a film of orthorhombic PtGeSe(010) on rhombohedral Al2O3(01-12), coincidence cell 2 was studied in ML-r²SCAN+rVV10 with HSE06 band edges, where its valence offset (film less substrate) equals 2.35 eV.
a-B28Fe43P29 was studied in ML-DFT (r2SCAN) (remark: a learned potential made the glass; the modulus is about 15% above a fully relaxed glass's), where its Young's modulus equals 176 GPa.
an amorphous SiO2/HfO2 gate stack with 50% Na–50% Y oxide dipole layer was studied in ML-DFT (r2SCAN) (remark: a learned potential made the glass; this method failed a lab check; the HfO2 is largely crystalline), where its threshold shift equals -1.096 V.
CrSi8Ni10 (P-1) was studied in ML-DFT (r2SCAN), where its estimated band gap equals 0.00 eV.
Within ML-DFT (r2SCAN), amorphous SiO2/HfO2 with a dipole layer of Ti oxide (10.9×10¹⁴ cations/cm²) (remark: a learned potential made the glass; this method failed a lab check; the HfO2 is largely crystalline) is found to have a threshold shift of -0.090 V.
A manganese interstitial in beta-MnB4O7 was studied in ML-r²SCAN with HSE06 band edges (remark: further charges may be stable), where its transition level above valence band (+1/0) equals 5.21 eV.
The (111) surface plane of WIr3 (Pm-3m) was studied in ML-DFT (r2SCAN), where its surface energy equals 2.70 J/m2.
Ca16Mn2BeIn2Rh4 (P4/mmm) was studied in ML-hybrid DFT (HSE06), where its estimated band gap equals 0.00 eV.
Within ML-DFT (r2SCAN), Co3Al deposited on SiO2 (remark: a learned potential made the glass; this method failed a lab check) is found to have an effective work function of 4.11 eV.
Within ML-r²SCAN+rVV10, C10H4O2S2 (P21/c) is found to have a mean electron effective mass of 3.7 m_e.
an Y0.9Nd0.1O1.55/InAs gate stack was studied in ML-r²SCAN with hybrid band edges (remark: a learned potential made the glass; this method failed a lab check; 4f levels left out), where its electron barrier equals 3.12 eV.
ScAsO3 (R3c) was studied in ML-hybrid DFT (HSE06) (remark: without LO-TO splitting), where its highest zone-center phonon frequency equals 783 cm-1.
Pnnm CrB4(100) on Ia-3 Y2O3(110) was studied in ML-r²SCAN+rVV10 with HSE06 band edges (remark: this method failed a lab check), where its electron barrier equals 1.54 eV.
Within ML-HSE06+SOC, the InAs1−xPx (x = 0.5625)/AlxGa1−xAs (x = 0.4375) heterojunction grown on GaSb(001) (remark: this method failed a lab check) is found to have an electron barrier from the first layer into the second of 0.36 eV.
Within ML-DFT (r2SCAN), Pr2SnO5 (Cmcm) is found to have an electronic permittivity by r2SCAN of 3.76.
crystalline MnTa deposited on Al2O3, with 2 interfacial O atoms per nm² was studied in ML-DFT (r2SCAN) (remark: a learned potential made the glass; this method failed a lab check), where its effective work function equals 4.07 eV.
Interstitial Am in Cs4AmO4 (C2/m) was studied in ML-hybrid DFT (HSE06) (remark: further charges may be stable), where its transition level above valence band (+1/0) equals 1.59 eV.
GeZr2O6 (Pba2) was studied in ML-DFT (r2SCAN) (remark: without LO-TO splitting), where its highest zone-center phonon frequency equals 818 cm-1.
Within ML-DFT (r2SCAN), the (210) surface plane of LaRhZn (P213) is found to have a work function of 3.23 eV.
Within ML-DFT (r2SCAN), PdAu2F8 (P21/c) is found to have a formation energy of -1.24 eV/atom.
Tl6SbAsSe2S4 (P1) was studied in ML-hybrid DFT (HSE06), where its estimated band gap equals 1.42 eV.
Within ML-hybrid DFT (HSE06), Sr3SiO4Cl2 (P21/c) is found to have an estimated band gap of 6.01 eV.
Within ML-r²SCAN+rVV10 with HSE06 band edges, Ir(111) on an orthorhombic perovskite-type SrHfO3(001) substrate is found to have an electron barrier of 2.63 eV.
Within ML-DFT (r2SCAN), Cd5OS4 (I-4) is found to have a hole mass of 1.19 m_e.